Within ML-HSE, Zn2GeS2O2 (space group Pmn21) is found to have a predicted energy band gap of 3.16 eV. Within ML-HSE, Tc2BiO6 (space group P1) is found to have a predicted energy band gap of 0.87 eV.